{"formula": "IrRuBa2Si2", "sg": "#115", "xc": "ML-r2SCAN+rVV10", "minimum principal-axis bare plasma energy ħω_p,min [eV]": 2.17}